Estimates, from a fitted model

# ML-estimated Debye temperature [K]; ML-estimated bulk modulus [GPa]; ML-estimated thermal conductivity [W/(m K)]; ML-estimated formation enthalpy [eV/at.]; ML-estimated volume per atom [Å³ per atom]
CrSCl, 296, 20, 6.5, -1.2, 20.0
TbPtBi5, 138, 65, 9, -0.45, 28.3
SrCd(SiO3)2, 466, 100, 3.2, -2.9, 12.54
Sr2Ni3As2O2, 276, 79, 7.0, -1.4, 16.30
Ca3Co2Se6, 229, 49, 1.3, -1.3, 23.3
Bi1.97Sc0.03O3, 230, 58, 1.1, -1.3, 16.52
Ba2Sr2Sb2OF2, 211, 43, 1.2, -2.6, 26.7
AgTe2, 167, 47, 6.6, -0.05, 27.2
Tl2HgSnS4, 144, 26, 0.50, -0.39, 25.7
tetragonal EuNi2P1.3Ge0.7 (I4/mmm, No. 139), 284, 90, 16, -0.8, 15.84
cubic YSbTe (F-43m, No. 216), 250, 65, 12, -1.3, 27.8
Cs2CoI4, 98.7, 10, 0.58, -1.2, 46.6
Ir5Bi3, 185, 170, 6.7, 0.09, 18.54
CuBiRh, 212, 110, 15, -0.08, 17.21
TaNi2S, 294, 180, 6.8, -0.57, 13.30
tetragonal EuPtGa3 (I4mm, No. 107), 226, 80, 18, -0.77, 19.66
HoCuP2, 318, 110, 24, -1.0, 16.81
Li2Pd3Nb, 268, 120, 37, -0.40, 14.36
Cu4MnSi, 376, 130, 25, -0.12, 12.47
CeP3Ru, 388, 130, 3.9, -1.0, 17.63
NdBaNiO4, 353, 120, 3.0, -2.7, 13.75
V2AgSiS5, 309, 70, 1.6, -0.9, 18.03
Sr6InPCd3Sb6, 213, 41, 0.78, -0.8, 31.0
ZrCo2Si, 448, 190, 21, -0.67, 13.18